Surrogate-model predictions

ML-estimated r2SCAN+rVV10 gives the corundum-type Al2O3(01−12)/RuAl(110) interface (remark: this method failed a lab check: a work of adhesion's change between two substrates) a work of separation of 1.5 J/m².

ML-estimated r2SCAN+rVV10 gives Pd(111) on Ga2O3(11−20) (corundum structure) (remark: this method failed a lab check: a work of adhesion's change between two substrates) a work of separation of 1.49 J/m².

ML-estimated r2SCAN+rVV10 predicts that Be(0001) on Mo-ended Mo2B(001) (CuAl2 structure) (remark: this method has passed no lab check, and failed one on pairs that react) has a work of separation of 4.58 J/m².

ML-estimated r2SCAN+rVV10 gives the TiAl-terminated Ti3AlN(001)/Ca(001) interface (remark: this method has passed no lab check, and failed one on pairs that react) a work of separation of 1.48 J/m².

ML-estimated r2SCAN+rVV10 gives SrAu2O4(110) with an In(001) overlayer (remark: this method failed a lab check: work of separation) a work of separation of 2.76 J/m².

ML-estimated r2SCAN+rVV10 gives Pm-3m SrMg(100) on Cmcm NbB(001) a work of separation of 2.51 J/m².

ML-estimated r2SCAN+rVV10 predicts that CaF2(110) with a GdAlO3(100) overlayer has a work of separation of 1.69 J/m².

ML-estimated r2SCAN+rVV10 gives Pnnm Zr2Se(100) on Pm-3m PdCu3(110) a work of separation of 2.4 J/m².

ML-estimated r2SCAN+rVV10 gives Os(0001) on Si-ended Ti3SiC2(0001) (312 MAX structure) (remark: this method has passed no lab check, and failed one on pairs that react) a work of separation of 4.63 J/m².

ML-estimated r2SCAN+rVV10 gives K3P(10-10) with a Sb2Te(0001) overlayer (remark: this method failed a lab check: work of separation) a work of separation of 0.43 J/m².

ML-estimated r2SCAN+rVV10 gives Im-3m Ta(110) on Fm-3m HgF2(110) (remark: this method failed a lab check: work of separation) a work of separation of 4.68 J/m².

ML-estimated r2SCAN+rVV10 gives CuAl(11-2) with an Ag(110) overlayer a work of separation of 2.07 J/m².

ML-estimated r2SCAN+rVV10 predicts that F-43m ZnS(110) on Pnma TcP3(100) has a work of separation of 1.24 J/m².

ML-estimated r2SCAN+rVV10 predicts that tetragonal BaTiO3(100) with a Ni(100) overlayer (remark: this method failed a lab check: work of separation) has a work of separation of 2.1 J/m².

ML-estimated r2SCAN+rVV10 predicts that Pd7Se2(10-1) with a Sr3SnO(100) overlayer has a work of separation of 2.42 J/m².

ML-estimated r2SCAN+rVV10 predicts that cubic C(100) with a MgIn2S4(100) overlayer has a work of separation of 3.11 J/m².